Crystal  Method  Interfacial energy σ [J/m^2]
Ni5Ga3 on AlN(000-1)  ML-r²SCAN  2.1